These calculated values have been blurred a little, so none is exact.

The approximate r2SCAN meta-GGA value of the top of the highest hop in which the guest moves for vacancy-assisted diffusion of substitutional carbon on oxygen sites in bixbyite scandium sesquioxide (q = 0) is 2.50 eV.
What does approximate HSE06 hybrid DFT give for the top of the highest hop in which the guest moves of vacancy-assisted diffusion of substitutional magnesium on indium sites in zinc-blende indium monophosphide (q = -4) (remark: The guest and the vacancy have formal charges of one sign, so they may repel, and be kept together only by the definition; In r2SCAN a form with the empty site further from the guest, or the host further rearranged, lies up to 0.2 eV below the lowest compact form)? 1.6 eV.
In the approximate r2SCAN meta-GGA description of vacancy-assisted diffusion of substitutional iron on aluminum sites in wurtzite aluminium nitride (q = -3, unpaired electrons: 5), the top of the highest hop in which the guest moves is about 1.41 eV.
The top of the highest hop in which the guest moves that approximate r2SCAN meta-GGA assigns to vacancy-assisted diffusion of substitutional zinc on ruthenium sites in hcp elemental ruthenium is 1.3 eV.
This section concerns vacancy-assisted diffusion of substitutional nickel on tantalum sites in bcc elemental tantalum, whose top of the highest hop in which the guest moves in approximate r2SCAN meta-GGA is 1.15 eV.
The approximate HSE06 hybrid DFT value of the top of the highest hop in which the guest moves for Sn migration by the vacancy mechanism in BAs (F-43m, zinc-blende, on B's site, paired with a vacancy of B, charge -2) (remark: The r2SCAN search in 216 sites also met a path whose top is at only about 3.6 eV) is 1.44 eV.
In the approximate HSE06 hybrid DFT description of Sc migration by the vacancy mechanism in MgO (Fm-3m, rock-salt, on Mg's site, paired with a vacancy of Mg, charge -1), the top of the highest hop in which the guest moves is 3.2 eV.
With approximate r2SCAN meta-GGA, the top of the highest hop in which the guest moves for vacancy-assisted diffusion of substitutional gallium on zinc sites in zinc-blende ZnS (q = -1) is 1.35 eV.
We report the approximate HSE06 hybrid DFT top of the highest hop in which the guest moves for vacancy-assisted diffusion of substitutional sulfur on oxygen sites in bixbyite diindium trioxide (q = +2) as about 1.89 eV.
Q: What is the approximate HSE06 hybrid DFT top of the highest hop in which the guest moves for vacancy-assisted diffusion of substitutional carbon on silicon sites in diamond-cubic elemental silicon (q = -1, unpaired electrons: 1)? A: about 2.67 eV.
